Estimates, from a fitted model

# ML-estimated volume per atom [Å³ per atom]; ML-estimated melting point [K]; ML-estimated modulus of compression [GPa]; ML-estimated modulus of elasticity [GPa]
orthorhombic BaSc4O7 (space group Pbca) = 12.92 2389 145 203
CuRu12P4Se12I = 18.25 1330 102 103
Y2Ti2CO9 = 11.63 1640 136 155
CrB4S = 8.96 2027 179 374
Te2OF2 = 18.75 672 28.4 36.9
CsNdS2O8 = 14.99 1153 44.4 54
Hg9H4IOF3 (space group P-1) = 18.69 496 31.9 23.2
BaPd3 = 19.80 1535 91 91
rhombohedral Ba13Ge10H12O34F10 (space group R-3) = 14.20 1247 60 74
EuCuIF = 22.3 1147 41.2 48.5
Mn3FeH2CF9 = 11.65 877 64 56
orthorhombic TiAg2Br4 (space group Pbam) = 26.4 653 20.0 23.0
AlRh5 = 13.78 1933 240 318
H9C6ClAgNO = 10.53 439 12.9 13.0
CdSrGa4O8 = 13.85 1782 99 98
BeHg4C6Br4N6O6 = 19.12 575 18.2 22.0
Se2Br (space group Pnma) = 29.7 466 13.1 19.2
MnSnC6Se5N6O2 = 22.0 546 12.3 16.4
TbAlB4 = 10.37 2414 177 329
YAgSe2 = 24.8 1394 54 62
Li2TbPb = 20.9 1280 48.3 63
Sr2CdBi2 = 34.4 1126 35.0 48.2
Eu3Te5 = 31.7 1510 43.2 52
Sr4Nd4Zn3PtO15 = 13.91 1867 135 147
Ti2Al15Se15Br9 = 26.8 1060 19.7 30.0
CaZnN (space group P42/mmc) = 16.03 1484 87 131
DyRh3C = 14.06 1822 200 191
Zn2Co3H29N7F7O7 = 8.32 609 34.5 44.0
Zn0.5Cd0.5WO4 = 11.86 1412 141 121
RbBiS1.8O0.2 (space group R-3m) = 28.9 1009 31.0 41.2
CsGdSc4GeS10 = 23.2 1564 58 71
La4Ga5Br2 = 25.3 1438 60 86